Calculated results with some random noise added

Compound, Space group, System, Method, Remark, Result
HfSiO4, I41/amd, La on Hf's site next to interstitial H, approximate HSE06, -, transition level above valence band (+2/+1) 0.34 eV
β-Ga2O3, "C2/m, #12", complex formed by a N-for-O substitution and a Ti-for-Ga substitution, approximate HSE06, -, binding energy (positive if they attract) (N_O(-1) + Ti_Ga(+1) → N_O–Ti_Ga(0)) 0.32 eV
ordered Hf0.5Zr0.5O2, "Pc, #7", "complex formed by a Si-for-Hf substitution and a W-for-Hf substitution, ordered mixed crystal", approximate HSE06, some electrons of Si_Hf–W_Hf(-3) may be the host's own; some electrons of Si_Hf–W_Hf(-6) may be the host's own; Si_Hf–W_Hf(-6) may not be converged; the host may rearrange around Si_Hf–W_Hf(-6), transition level above valence band (-3/-6) 5.36 eV
GaAs, -, complex formed by antisite Ga on the As sublattice and a Mg-for-Ga substitution, approximate HSE06, -, transition level above valence band (-1/-2) 1.16 eV
4H-SiC, P63mc, "C on Si's site next to vanadium (V, which isn't a vacancy) on Si's site", approximate HSE06, -, binding energy (positive if they attract) (C_Si(0) + vanadium_Si(-1) → C_Si–vanadium_Si(-1)) 0.27 eV
monoclinic ZrO2, "P2_1/c, #14", "Mg interstitial migration, +2 charge state", approximate HSE06, -, migration barrier (in all three dimensions) 2.33 eV
GaN, -, complex formed by a Ca-for-Ga substitution and F in an interstitial position, approximate HSE06, Ca_Ga–F_i(+1) can rearrange into a lower defect; Ca_Ga–F_i can rearrange into a lower defect; F_i can rearrange into a lower defect, binding energy (positive if they attract) (Ca_Ga(0) + F_i(+1) → Ca_Ga–F_i(+1)) 1.07 eV
monoclinic HfO2, "P2_1/c, #14", complex formed by a Ca-for-Hf substitution and Li in an interstitial position, approximate HSE06, the host may rearrange around Ca_Hf–Li_i(+1), transition level above valence band (+1/-1) 0.5 eV
Pt, -, vacancy-mediated Nb diffusion on the Pt sublattice, approximate r2SCAN, "The lowest form has the vacancy as far from the guest as the definition allows, so they may repel, and be kept together only by the definition", migration barrier (in all three dimensions) 2.47 eV
bromellite (BeO), -, complex formed by a F-for-O substitution and a F-for-O substitution, approximate HSE06, F_O–F_O(-4) may not be converged; the host may rearrange around F_O–F_O(-4); some electrons of F_O(-3) may be the host's own, binding energy (positive if they attract) (Fermi level at the conduction band's bottom) -0.21 eV
alpha-Al2O3, -, complex formed by a Mg-for-Al substitution and a N-for-O substitution, approximate HSE06, -, binding energy (positive if they attract) (Mg_Al(0) + N_O(+3) → Mg_Al–N_O(+3)) 2.06 eV
beta-Si3N4, -, complex formed by a vacancy on the Si sublattice and O in an interstitial position, approximate HSE06, v_Si–O_i(-1) can rearrange into a lower defect; v_Si–O_i can rearrange into a lower defect; v_Si can rearrange into a lower defect, binding energy (positive if they attract) (v_Si(-1) + O_i(0) → v_Si–O_i(-1)) 2.15 eV
cubic Y2O3, "Ia-3, #206", complex formed by a Hf-for-Y substitution and a Si-for-Y substitution, approximate HSE06, -, binding energy (positive if they attract) (Hf_Y(+1) + Si_Y(-1) → Hf_Y–Si_Y(0)) 0.83 eV
α-quartz SiO2, P3221, C on O's site next to Mg on Si's site, approximate HSE06, -, transition level above valence band (-1/-2) 5.77 eV
AlN, -, complex formed by a B-for-Al substitution and a Ga-for-Al substitution, approximate HSE06, -, binding energy (positive if they attract) (Fermi level at the conduction band's bottom) 0.05 eV
anatase TiO2, -, complex formed by an Al-for-Ti substitution and a N-for-O substitution, approximate HSE06, -, transition level above valence band (+4/+1) 2.38 eV
zinc-blende BN, "F-43m, #216", "Zr interstitial migration, +4 charge state", approximate r2SCAN, "In r2SCAN a form with the displaced host atom further from the guest, or the host further rearranged, lies up to 0.6 eV below the lowest compact form", migration barrier (in all three dimensions) 3.9 eV
hexagonal La2O3, P-3m1, Hf on La's site next to Si on La's site, approximate HSE06, the host may rearrange around Hf_La–Si_La(0); a level of Hf_La(0) may be missing, binding energy (positive if they attract) (between neutral defects) 1.39 eV
α-SnO, -, complex formed by a K-for-Sn substitution and a vacancy on the O sublattice, approximate HSE06, -, binding energy (positive if they attract) (K_Sn(-1) + v_O(+2) → K_Sn–v_O(+1)) 0.8 eV
MgO, -, "vanadium interstitial migration, +2 charge state, unpaired electrons: 3", approximate HSE06, "In r2SCAN a form with the displaced host atom further from the guest, or the host further rearranged, lies up to 0.2 eV below the lowest compact form", migration barrier (in all three dimensions) 1.74 eV
bulk 2H-MoS2, "P6_3/mmc, #194", "vacancy-mediated N diffusion on the S sublattice, -1 charge state, unpaired electrons: 2", approximate HSE06, -, migration barrier (within the (0 0 1) plane) 2.28 eV
InGaZnO4, "P2/m, #10", "complex formed by a Sn-for-Ga substitution and H in an interstitial position, ordered mixed crystal", approximate HSE06, -, binding energy (positive if they attract) (Sn_Ga(+1) + H_i(+1) + 2 e⁻ → Sn_Ga–H_i(0)) 0.24 eV
antiferrodistortive SrTiO3, -, complex formed by a F-for-O substitution and a vacancy on the Sr sublattice, approximate HSE06, "sensitive to the host's soft mode; the perfect host can distort, which the reference lacks; the host may rearrange around F_O–v_Sr(+2); a lower state of F_O–v_Sr(+2) may be missing", transition level above valence band (+2/-1) -0.07 eV
Si, -, complex formed by substitutional Zn and Cu in an interstitial position, approximate HSE06, -, transition level above valence band (+1/0) -0.11 eV
ordered zinc-blende In0.5Ga0.5As, "P-4m2, #115", "P interstitial migration, +1 charge state", approximate r2SCAN, -, migration barrier (within the (0 0 1) plane) 0.59 eV